{"formula": "Fe3 Ge1 La2", "sg": "P6_3/mmc, hexagonal", "xc": "ML-r2SCAN meta-GGA", "elastic stiffness C33 [GPa]": 131}